Calculated results with some random noise added

Crystal  Symmetry  Case  Functional  Remark  Result
ZrHfO4  Pc  La_{Zr}-La_{Zr} associate, ordered mixed crystal  approximate HSE06  La_Zr–La_Zr(0) has rearranged away from the named sites; the host may rearrange around La_Zr–La_Zr(0)  E_bind (La_{Zr}[0] + La_{Zr}[0] ⇌ (La_{Zr}-La_{Zr})[0], positive if bound) 1.14 eV
monoclinic HfO2  -  Mg_{Hf}-In_{Hf} associate  approximate HSE06  -  E_bind (In_{Hf}[-] + Mg_{Hf}[2-] ⇌ (In_{Hf}-Mg_{Hf})[3-], positive if bound) -0.13 eV
cubic Y2O3  -  H_{i}-Al_{Y} associate  approximate HSE06  -  E_bind (Al_{Y}[0] + H_{i}[-] ⇌ (Al_{Y}-H_{i})[-], positive if bound) 0.13 eV
cubic GaP  -  V_{P}-Zn_{Ga} associate  approximate HSE06  v_P(-3) can rearrange into a lower defect; v_P can rearrange into a lower defect; a lower state of v_P(-3) may be missing  E_bind (Fermi level at the conduction band minimum, positive if bound) -0.68 eV
zinc blende SiGe  F-43m  Sn_{Ge}-B_{Ge} associate, ordered mixed crystal  approximate HSE06  B_Ge–Sn_Ge(-1) can rearrange into a lower defect; Sn_Ge(0) can rearrange into a lower defect  E_bind (Fermi level at the valence band maximum, positive if bound) 0.15 eV
hexagonal GaN  -  V_{Ga}-Be_{Ga} associate  approximate HSE06  Be_Ga–v_Ga can rearrange into a lower defect  E_bind (Be_{Ga}[-] + V_{Ga}[-] ⇌ (Be_{Ga}-V_{Ga})[2-], positive if bound) 0.38 eV
MgO  Fm-3m  V_{Mg}-B_{Mg} associate  approximate HSE06  -  E_bind (B_{Mg}[+] + V_{Mg}[0] ⇌ (B_{Mg}-V_{Mg})[+], positive if bound) 0.92 eV
ZB GaAs  -  H_{i}-C_{As} associate  approximate HSE06  -  E_bind (C_{As}[-] + H_{i}[+] ⇌ (C_{As}-H_{i})[0], positive if bound) 1.09 eV
α-Al2O3  R-3c  Mg on Al's site next to a vacancy of Al  approximate HSE06  Mg_Al–v_Al(0) can rearrange into a lower defect; Mg_Al–v_Al can rearrange into a lower defect; v_Al can rearrange into a lower defect  E_bind (neutral pair from neutral constituents, positive if bound) 1.24 eV
C-type Sc2O3  -  Zr_{Sc}-Si_{Sc} associate  approximate HSE06  -  E_bind (Si_{Sc}[-] + Zr_{Sc}[+] ⇌ (Si_{Sc}-Zr_{Sc})[0], positive if bound) 0.14 eV
CuAu-I ordered InGaAs2  P-4m2  Te on As's site next to a vacancy of As, an ordered alloy  approximate HSE06  -  E_bind (neutral pair from neutral constituents, positive if bound) 0.28 eV
4H-SiC  -  Ga_{Si}-F_{C} associate  approximate HSE06  -  E_bind (F_{C}[3+] + Ga_{Si}[-] ⇌ (F_{C}-Ga_{Si})[2+], positive if bound) 2.21 eV